# Properties predicted by machine learning for materials that may not exist (not first-principles results)

| Formula | Method | Remark | Schottky barrier height for electrons [eV] |
|---|---|---|---|
| LuMg(100) on top of Cu2SiS3(010) | ML-r2SCAN+rVV10 with HSE06 band edges | this method failed a lab check | 1.2 |